cubic MgPb3Br8 (No. 218) by ML-HSE06 => predicted least direct gap 4.02 eV
tetragonal BeZn2P2 (No. 141) by ML-LAK => predicted least direct gap 1.35 eV